Rough figures, taken from calculations and perturbed at random

alpha-quartz SiO2 (P3221), Al on Si's site next to C on O's site
functional: approximate HSE06
remark: Al_Si–C_O(+3) may not be converged
E_CBM - E(3+/+): 5.73 eV